Estimated by a model fitted to DFT

wurtzite GaN, W interstitial with charge +4; ML-predicted r2SCAN; energy barrier for diffusion (excluding formation): 1.6 eV
bixbyite Sc2O3, calcium on the scandium site beside aluminum at a scandium site; ML-estimated HSE06; binding energy of the neutral pair: 0.56 eV
β-Si3N4 (P63/m), Si on N's site next to interstitial vanadium (V, which isn't a vacancy); estimated hybrid DFT (HSE06) (remark: shallow levels aren't counted); transition level above valence band (0/-1): 4.57 eV
ZnSe (F-43m), migration of interstitial Ti, zinc-blende, charge +1; ML-estimated r2SCAN; migration barrier: 1.31 eV
Hf0.5Zr0.5O2 in hafnia's polar orthorhombic form, with Hf and Zr in alternate (001) planes, Te_O substitutional defect and interstitial O on neighbouring sites; surrogate HSE06; complex binding energy with E_F at the conduction band's bottom: 0.57 eV
α-Al2O3 (R-3c), Be on Al's site next to La on Al's site; ML-HSE06 (remark: shallow levels aren't counted); energy of the +2/+1 transition below the conduction band bottom: 7.6 eV
cubic CdTe, complex of a single P atom replacing Te and the F-on-Te substitution at nearest-neighbour separation; ML-predicted HSE06; binding energy (Fermi level at mid-gap): 0.44 eV
BeO (P63mc), mobile interstitial S, q = 0, wurtzite; surrogate HSE06; migration barrier: 1.52 eV